ML estimates for known or invented materials:

GaLa<sub>3</sub>Pt<sub>8</sub> [P4/n, no. 85] by ML-r2SCAN -> total solar absorptance of an opaque surface 44 %
C<sub>3</sub>NbZr<sub>2</sub> [P-3m1, no. 164] by ML-r2SCAN -> total solar absorptance of an opaque surface 52 %
Pd2TiIn [Fm-3m] by ML-r2SCAN -> total solar absorptance of an opaque surface 47 %
Ca<sub>3</sub>MgMn<sub>7</sub>O<sub>25</sub>Tl<sub>6</sub> [Cm, no. 8] by ML-r2SCAN+U -> total solar absorptance of an opaque surface 74 %
Hf<sub>2</sub>Ir<sub>3</sub>Ru<sub>3</sub> [Pmmm, no. 47] by ML-r2SCAN -> total solar absorptance of an opaque surface 33 %
BaRhZn2Ga [P4/mmm] by ML-r2SCAN -> total solar absorptance of an opaque surface 58 %
Ag<sub>2</sub>Os<sub>4</sub>Pd<sub>2</sub>Sc<sub>5</sub>Y<sub>10</sub> [I4/mmm, no. 139] by ML-r2SCAN -> total solar absorptance of an opaque surface 45 %
Rh2ZnIn [Pmma] by ML-r2SCAN -> total solar absorptance of an opaque surface 42 %
Al<sub>2</sub>Ru<sub>3</sub>Zr<sub>2</sub> [C2/m, no. 12] by ML-r2SCAN -> total solar absorptance of an opaque surface 47 %
ordered Ba<sub>0.125</sub>Sr<sub>0.125</sub>Ca<sub>0.75</sub> [Amm2, no. 38] by ML-r2SCAN -> total solar absorptance of an opaque surface 28 %
AuBaMg<sub>11</sub> [C2/m, no. 12] by ML-r2SCAN -> total solar absorptance of an opaque surface 22 %
Sr3CaCu2Sb2P2 [Cmc21] by ML-r2SCAN+rVV10 -> total solar absorptance of an opaque surface 65 %
Ag<sub>4</sub>P<sub>2</sub>Rb<sub>4</sub>SbSr<sub>3</sub> [C2, no. 5] by ML-r2SCAN+rVV10 -> total solar absorptance of an opaque surface 69 %
Au<sub>3</sub>La<sub>3</sub>Mg<sub>2</sub>Sn [Amm2, no. 38] by ML-r2SCAN -> total solar absorptance of an opaque surface 42 %
HfIn<sub>3</sub>Ni<sub>2</sub>Ti<sub>3</sub> [P2/m, no. 10] by ML-r2SCAN -> total solar absorptance of an opaque surface 43 %
La2RhPt7Zr [Amm2] by ML-r2SCAN -> total solar absorptance of an opaque surface 40 %
CuGe<sub>2</sub>NiTi [I-4m2, no. 119] by ML-r2SCAN -> total solar absorptance of an opaque surface 45 %
CoNiTa<sub>4</sub>Ti<sub>2</sub>Zr<sub>2</sub> [P2/c, no. 13] by ML-r2SCAN -> total solar absorptance of an opaque surface 37 %
As<sub>3</sub>CaRu<sub>4</sub>Sr<sub>2</sub> [P-4m2, no. 115] by ML-r2SCAN -> total solar absorptance of an opaque surface 50 %
LiPr<sub>2</sub>Zn<sub>16</sub> [R3m, no. 160] by ML-r2SCAN -> total solar absorptance of an opaque surface 36 %
NdO<sub>3</sub> [Cmcm, no. 63] by ML-r2SCAN+rVV10 -> total solar absorptance of an opaque surface 64 %
Ca<sub>2</sub>ScSe<sub>4</sub>Y [P2/m, no. 10] by ML-r2SCAN -> total solar absorptance of an opaque surface 59 %
Sc2Pd7Au3 [Fmmm] by ML-r2SCAN -> total solar absorptance of an opaque surface 41 %
NiPt<sub>2</sub>Ru [I4/mmm, no. 139] by ML-r2SCAN -> total solar absorptance of an opaque surface 22 %
Co<sub>3</sub>Cu<sub>3</sub>V<sub>2</sub> [Pmmm, no. 47] by ML-r2SCAN -> total solar absorptance of an opaque surface 36 %
ordered ScIn<sub>1.5</sub>Ga<sub>4.5</sub> [Immm, no. 71] by ML-r2SCAN -> total solar absorptance of an opaque surface 25 %
Al<sub>6</sub>SiTi<sub>2</sub> [C2/m, no. 12] by ML-r2SCAN -> total solar absorptance of an opaque surface 37 %
B<sub>8</sub>Fe<sub>3</sub>Ge<sub>2</sub>Ni<sub>9</sub>Ti<sub>8</sub> [P6/mmm, no. 191] by ML-r2SCAN -> total solar absorptance of an opaque surface 44 %
ScZr2In6 [P6/mmm] by ML-r2SCAN -> total solar absorptance of an opaque surface 43 %
BHfNb<sub>3</sub>SnTe<sub>3</sub> [P2<sub>1</sub>/m, no. 11] by ML-r2SCAN -> total solar absorptance of an opaque surface 53 %
Ag<sub>3</sub>CuGe<sub>2</sub>Pt<sub>3</sub>Si<sub>3</sub> [P4mm, no. 99] by ML-r2SCAN -> total solar absorptance of an opaque surface 38 %
O2Al5 [C2/c] by ML-r2SCAN -> total solar absorptance of an opaque surface 36 %